Estimates, from a fitted model

# ML-estimated formation enthalpy [eV/atom]; ML-estimated thermal conductivity [W/(m K)]
Br₂ILa: -2.17 0.87
CaCo: 0.02 13.0
FeCr₂: 0.06 11.6
Tm₂MnNi₃: -0.41 12.4
cubic ScAl₂.₅Zn₀.₅ (#221): -0.50 65
Cs₅Mg₃H₁₁: -0.35 1.73
ZrI₀.₀₉₆₉Br₃.₁₃₃₁: -1.60 0.97
EuTa₇Se₁₉: -0.87 1.06